Estimates from a network trained on simulations for known or invented materials (not calculations).

[ML-r2SCAN+D3] glassy Se67As33 (remark: a learned potential made the glass): predicted band gap excluding tail states = 1.66 eV
[ML-PBEsol] BaHf6N8 (space group P2/m): predicted E_gap = 0.00 eV
[ML-r2SCAN] IrTe (space group R-3m): bulk resistivity at room temperature = 22.0 μΩ cm
[ML-r2SCAN] Ca9Sc2Te12 (calcium scandium telluride) (space group No. 63), (110) surface: specific surface energy = 0.48 J m⁻²
[ML-r2SCAN+rVV10] film of Sc(0001) on Ti-terminated Ti2GaC(0001) (remark: this method failed a lab check): interfacial cleavage energy = 3.52 J m⁻²
[ML-r2SCAN] SrTi9Al3C9 (strontium titanium aluminum carbide) (space group No. 191): G-modulus = 128 GPa
[ML-r2SCAN+rVV10] glassy HfO2-BaO-TiO2 (molar ratio 36:35:29) (remark: a learned potential made the glass): formation energy = -3.50 eV per atom
[ML-r2SCAN with HSE06 band edges] c-BN(001) with a TaB2 overlayer (remark: this method failed a lab check): n-type Schottky barrier height = 2.74 eV
[an ML model of a dielectric-dependent hybrid+SOC] β-Ga2O3/β-Al0.25Ga1.75O3 on β-Al0.5Ga1.5O3(001) (remark: this method failed a lab check): VBO (β-Ga2O3 relative to β-Al0.25Ga1.75O3) = 0.00 eV
[ML-r2SCAN] diamond(100) with an Au3Zn overlayer: interface energy per unit area = 4.43 J m⁻²
[ML-r2SCAN+rVV10] film of In(101) on N-terminated Ti3AlN(111) (remark: this method failed a lab check): interfacial cleavage energy = 1.68 J m⁻²
[ML-r2SCAN] NiPd2Au (space group P42/mmc): predicted E_gap = 0.00 eV